Machine-learning estimates, not calculations

At the surrogate HSE level, interstitial hydrogen paired with interstitial vanadium in diamond cubic silicon shows a pairing energy (H_i′ + vanadium_i• -> (H_i-vanadium_i)×, positive = bound) of 1.86 eV.
According to surrogate HSE06, arsenic replacing a nitrogen atom next to tin in place of one silicon atom in Si2N2O (space group Cmc21) has a binding energy associated with As_N(+2) + Sn_Si(0) + h⁺ → As_N–Sn_Si(+3) of 0.83 eV.